Machine-learning estimates (not simulated directly):

an ML model of a dielectric-dependent hybrid + spin-orbit coupling gives the junction between PbHf0.75Zr0.25O3 and PbHfO3, (001) orientation, at the in-plane lattice constant of SrTiO3 (remark: this method failed a lab check) an electron barrier from the first layer into the second of 0.04 eV.